Surrogate-model predictions

Q: What does ML-estimated DFT-HSE06 give for Si-site P next to C-site Ga (PSi–GaC) in 4H-silicon carbide?
A: The complex binding energy for Ga_C^+ + P_Si^+ → (Ga_C-P_Si)^2+ (energy released on pairing) is 0.34 eV.

Task: estimate the surrogate DFT-r2SCAN result for diffusion of interstitial Ti in zirconia (ZrO2) (P42/nmc) (tetragonal, q=+2).
Answer: migration barrier 2.02 eV

Task: estimate the ML-estimated DFT-HSE06 result for Te on Si's site next to interstitial Mn in diamond cubic Si (Fd-3m) (remark: shallow levels aren't counted).
Answer: E_CBM - E(0/+) 0.01 eV

Q: What does ML-estimated DFT-HSE06 give for interstitial Ti next to Cr at an interstitial site (Ti_i–Cr_i) in anatase titanium dioxide (I41/amd)?
A: The complex binding energy for Fermi energy at mid-gap (energy released on pairing) is -0.79 eV.

Task: estimate the surrogate DFT-HSE06 result for Si-site Sr next to Si-site C (SrSi–CSi) in alpha-quartz silica (remark: shallow levels aren't counted).
Answer: E(+/2+) - E_VBM 0.61 eV

Q: What does estimated DFT-HSE06 give for O on P's site next to interstitial Cr in zinc-blende InP (F-43m) (remark: shallow levels aren't counted)?
A: The E(+/2+) - E_VBM is 0.47 eV.

Task: estimate the ML-predicted DFT-HSE06 result for Ga-site Sr next to Ga-site B (SrGa–BGa) in zinc-blende gallium arsenide (F-43m).
Answer: complex binding energy for B_Ga^0 + Sr_Ga^- → (B_Ga-Sr_Ga)^- (energy released on pairing) 0.34 eV

Q: What does ML-predicted DFT-HSE06 give for B on Al's site next to W on Al's site in α-Al2O3 (R-3c) (remark: shallow levels aren't counted)?
A: The E(2+/3+) - E_VBM is 2.64 eV.

Task: estimate the surrogate DFT-HSE06 result for interstitial O next to Hf-site Fe (O_i–Fe_Hf) in baddeleyite-type hafnium oxide.
Answer: complex binding energy for Fe_Hf^0 + O_i^0 → (Fe_Hf-O_i)^0 (energy released on pairing) 0.71 eV

Q: What does ML-DFT-HSE06 give for Ga-site In next to Ga-site Cu (InGa–CuGa) in β-gallium oxide (C2/m)?
A: The complex binding energy for Cu_Ga^+ + In_Ga^0 → (Cu_Ga-In_Ga)^+ (energy released on pairing) is 0.03 eV.

Task: estimate the estimated DFT-HSE06 result for H at an interstitial site next to N-site Cl (H_i–Cl_N) in hexagonal boron nitride.
Answer: complex binding energy for neutral pair from neutral constituents (energy released on pairing) 3.83 eV

Task: estimate the ML-predicted DFT-HSE06 result for C at an interstitial site next to In-site Al (C_i–Al_In) in CuAu-I ordered InGaAs2 (long-range-ordered alloy).
Answer: complex binding energy for neutral pair from neutral constituents (energy released on pairing) 0.46 eV

Task: estimate the ML-estimated DFT-HSE06 result for H at an interstitial site next to Ga-site Nb (H_i–Nb_Ga) in wurtzite gallium nitride.
Answer: complex binding energy for Fermi energy at mid-gap (energy released on pairing) -0.54 eV

Q: What does surrogate DFT-r2SCAN give for diffusion of interstitial Ni in zinc selenide (ZnSe) (F-43m) (zinc-blende, q=+2)?
A: The migration barrier is 0.52 eV.

Q: What does estimated DFT-r2SCAN give for vanadium migration by the interstitial mechanism in ZnS (F-43m) (zinc-blende, charge 0)?
A: The migration barrier is 1.03 eV.

Task: estimate the surrogate DFT-HSE06 result for Co at an interstitial site next to Se-site N (Co_i–N_Se) in 2H-tungsten diselenide.
Answer: complex binding energy for N_Se^- + Co_i^+ → (N_Se-Co_i)^0 (energy released on pairing) 0.72 eV

Q: What does ML-estimated DFT-HSE06 give for H at an interstitial site next to Be at an interstitial site (H_i–Be_i) in cubic yttrium oxide (remark: shallow levels aren't counted)?
A: The E(+/3+) - E_VBM is 2.66 eV.

Q: What does ML-predicted DFT-HSE06 give for Cr at an interstitial site next to Zn-site Sn (Cr_i–Sn_Zn) in wurtzite zinc oxide?
A: The complex binding energy for Sn_Zn^+ + Cr_i^+ → (Sn_Zn-Cr_i)^2+ (energy released on pairing) is 0.22 eV.

Task: estimate the ML-estimated DFT-HSE06 result for Li at an interstitial site next to O-site C (Li_i–C_O) in cubic indium oxide (remark: shallow levels aren't counted).
Answer: E(0/+) - E_VBM 2.56 eV

Task: estimate the ML-estimated DFT-HSE06 result for Co at an interstitial site next to Sr-site Na (Co_i–Na_Sr) in tetragonal strontium titanate (remark: shallow levels aren't counted).
Answer: E_CBM - E(-/0) 0.05 eV

Q: What does surrogate DFT-r2SCAN give for diffusion of interstitial K in germanium (Ge) (Fd-3m) (diamond-cubic, q=+1)?
A: The migration barrier is 1.32 eV.

Q: What does ML-estimated DFT-r2SCAN give for diffusion of interstitial Zr in lithium tantalate (LiTaO3) (R3c) (rhombohedral, q=+4)?
A: The migration barrier is 2.54 eV.

Task: estimate the estimated DFT-HSE06 result for Fe at an interstitial site next to Zn-site Ta (Fe_i–Ta_Zn) in IGZO (InGaZnO4) (P2/m) (long-range-ordered alloy).
Answer: complex binding energy for Ta_Zn^3+ + Fe_i^3+ → (Ta_Zn-Fe_i)^6+ (energy released on pairing) -2.21 eV

Q: What does ML-predicted DFT-HSE06 give for a vacancy of La next to interstitial Be in rhombohedral LaAlO3 (R-3c) (remark: shallow levels aren't counted)?
A: The E(-/0) - E_VBM is 0.53 eV.

Task: estimate the ML-DFT-HSE06 result for Sn-site Ta next to Sn-site Fe (TaSn–FeSn) in cassiterite (tin dioxide) (remark: shallow levels aren't counted).
Answer: E(+/2+) - E_VBM 0.58 eV

Task: estimate the ML-estimated DFT-r2SCAN result for diffusion of interstitial Ni in boron arsenide (BAs) (F-43m) (zinc-blende, q=+2).
Answer: migration barrier 1.68 eV

Task: estimate the surrogate DFT-HSE06 result for N on S's site next to a vacancy of S in 2H-MoS2 (P63/mmc) (remark: shallow levels aren't counted).
Answer: E(2-/-) - E_VBM 1.03 eV

Q: What does ML-predicted DFT-HSE06 give for Ge-site Sc next to Si-site P (ScGe–PSi) in zinc-blende SiGe (long-range-ordered alloy)?
A: The complex binding energy for Fermi energy at mid-gap (energy released on pairing) is 0.86 eV.

Q: What does estimated DFT-HSE06 give for H at an interstitial site next to W-site Na (H_i–Na_W) in tungstenite (tungsten disulfide) (P63/mmc)?
A: The complex binding energy for Na_W^- + H_i^+ → (Na_W-H_i)^0 (energy released on pairing) is 1.53 eV.